Approximate values from a learned model for possibly hypothetical materials

BeAl2SiAs4 [I-42m], (102) surface; ML-r2SCAN; ionization potential (IP) 5.42 eV